{"formula": "CaCs2F4", "sg": "P-1", "case": "(001) surface plane, from the bulk band edges", "xc": "ML-HSE06", "E_vac − E_VBM [eV]": 7.48}
{"formula": "Ta3In2Cl9", "sg": "C2/m", "case": "(11-1) surface plane", "xc": "ML-r²SCAN", "E_vac − E_VBM [eV]": 4.80}